To the reader: each result here is what a machine-learned model estimates the named functional would give, not a calculation or measurement. Some random noise has been added.

At the ML-predicted HSE06 level, the pair stabilization energy (energy saved by combining two neutral defects into a neutral complex) for a defect pair in In0.5Ga0.5As, with In and Ga in alternate (001) planes (the real alloy is mostly random) with an interstitial Cr atom next to Mn at an interstitial site is 2.9 eV.
When Y2O3 (Ia-3) with one Ru atom in an interstitial position sitting right next to Sn occupying one Y site is treated with ML-predicted HSE06, the pair stabilization energy (energy saved by combining two neutral defects into a neutral complex) is 0.94 eV.
The ML-predicted HSE06 value of the pair dissociation energy (energy needed to split the neutral pair into isolated neutral defects) for the first-neighbour pair formed by In on the Ga sublattice and a single Cl interstitial in wurtzite GaN is 0.9 eV.
The ML-predicted HSE06 data give the binding energy (cost of moving the two defects far apart, all species neutral) for a single Te atom replacing O paired with the Ba_Si substitutional defect at nearest-neighbour distance in α-quartz SiO2 as 4.7 eV.
The value we adopt for the ML-predicted HSE06 pair binding energy (neutral charge states, negative if unbound) of monolayer MoTe2 containing substitutional Sr on the Te site and As occupying one Te site as nearest neighbours is 1.3 eV.
When a defect pair in bulk 2H-WS2 with Cl on the S sublattice next to a single Re atom replacing W is treated with ML-predicted HSE06, the pairing energy (isolated neutral defects minus neutral pair, positive if bound) is 0.90 eV.
Within the ML-predicted HSE06 approximation, the defect-pair binding energy (all species neutral, positive for attraction) for tetragonal SrTiO3 containing substitutional Fe on the Ti site and Y occupying one Ti site as nearest neighbours takes the value 0.5 eV.
Note on a single O interstitial with Nb substituting for Zr as its nearest neighbour in ZrO2 (P21/c): defect binding energy (pair and separate parts all uncharged, positive means bound) with ML-predicted HSE06 is 3.4 eV.
For the Co interstitial and Al substituting for In in adjacent positions in the InGaZnO4 (P2/m) lattice (remark: all defects neutral), the defect-pair binding energy at the ML-predicted HSE06 level of theory is 0.85 eV.
